Estimated by a model fitted to DFT

{"compound": "Nb(110) [Im-3m] on Re(10-11) [P6_3/mmc]", "method": "ML-r2SCAN+rVV10", "work of separation W_sep [J m⁻²]": 5.81}
{"compound": "SrO(100) [Fm-3m] on Cu2ZnSnS4(001) [I-4]", "method": "ML-r2SCAN+rVV10", "work of separation W_sep [J m⁻²]": 1.23}
{"compound": "LaBr3(10-10) [P6_3/m] on K2PdCl4(100) [P4/mmm]", "method": "ML-r2SCAN+rVV10", "work of separation W_sep [J m⁻²]": 0.24}
{"compound": "P6222 NbSi2(10-10) on P4/nmm LaCuOSe(102)", "method": "ML-r2SCAN+rVV10", "remark": "this method failed a lab check: work of separation", "work of separation W_sep [J m⁻²]": 1.7}
{"compound": "ScAl3(111) [Pm-3m] on Ba2TiSi2O8(100) [P4bm]", "method": "ML-r2SCAN+rVV10", "remark": "this method failed a lab check: work of separation", "work of separation W_sep [J m⁻²]": 0.95}
{"compound": "Pm-3m CoAl(110) on P3221 SiO2(10-11)", "method": "ML-r2SCAN+rVV10", "remark": "this method failed a lab check: work of separation", "work of separation W_sep [J m⁻²]": 2.33}
{"compound": "Pb(111) on CaWO4(112) (scheelite structure)", "method": "ML-r2SCAN+rVV10", "remark": "this method failed a lab check: a work of adhesion's change between two substrates", "work of separation W_sep [J m⁻²]": 0.4}
{"compound": "LaGa2(0001) [P6/mmm] on Ni(111) [Fm-3m]", "method": "ML-r2SCAN+rVV10", "work of separation W_sep [J m⁻²]": 3.74}
{"compound": "C(0001) [P6_3/mmc] on Sr2NBr(10-14) [R-3m]", "method": "ML-r2SCAN+rVV10", "remark": "this method failed a lab check: work of separation", "work of separation W_sep [J m⁻²]": 0.25}
{"compound": "HfSi2(001) [Cmcm] on Cu2WS4(001) [I-42m]", "method": "ML-r2SCAN+rVV10", "remark": "this method failed a lab check: work of separation", "work of separation W_sep [J m⁻²]": 0.54}
{"compound": "Fd-3m Pd13Te3(111) on Fddd RuAl2(001)", "method": "ML-r2SCAN+rVV10", "remark": "this method failed a lab check: work of separation", "work of separation W_sep [J m⁻²]": 3.38}
{"compound": "Pnma IrGe(001) on P42/mnm MgF2(101)", "method": "ML-r2SCAN+rVV10", "remark": "this method failed a lab check: work of separation", "work of separation W_sep [J m⁻²]": 0.44}
{"compound": "diamond-type C(111) with an AgMg(110) overlayer", "method": "ML-r2SCAN+rVV10", "remark": "this method failed its lab check", "work of separation W_sep [J m⁻²]": 1.01}
{"compound": "P4/mmm MnIr(112) on C2/c GdNbO4(110)", "method": "ML-r2SCAN+rVV10", "remark": "this method failed a lab check: work of separation", "work of separation W_sep [J m⁻²]": 1.41}
{"compound": "TaN(100) [Fm-3m] on CdZnTe2(100) [P-4m2] [zincblende (110)]", "method": "ML-r2SCAN+rVV10", "remark": "this method failed a lab check: work of separation", "work of separation W_sep [J m⁻²]": 0.81}
{"compound": "InTaO4(110) [P2/c] on Cu2SiS3(010) [Cc]", "method": "ML-r2SCAN+rVV10", "work of separation W_sep [J m⁻²]": 1.3}